Properties predicted by machine learning for possibly hypothetical materials (not simulated directly).

| formula | space group | theory | remark | result |
|---|---|---|---|---|
| Bi$_{2}$Ru$_{4}$NdLa$_{4}$P$_{2}$O$_{6}$ | I4/mmm, #139 | ML-PBEsol | - | bulk resistivity at room temperature 35 μΩ-cm |
| Na$_{2}$Sn(OH)$_{6}$ in bilayer form | - | ML-r²SCAN+rVV10 | this method failed a lab check | interfacial work of separation 0.43 J/m2 |